Surrogate-model predictions

According to ML-estimated HSE06, a single Pt atom replacing C immediately neighbouring the Ga-on-Si substitution in 4H-SiC (remark: shallow levels aren't counted) has a position of the +3/+1 level above the VBM of 0.52 eV. At the surrogate HSE06 level, Be on Hf's site next to interstitial Mn in HfO2 (space group Pca21) shows a binding energy (positive if they attract) (Be_Hf(-2) + Mn_i(+3) → Be_Hf–Mn_i(+1)) of 3.15 eV.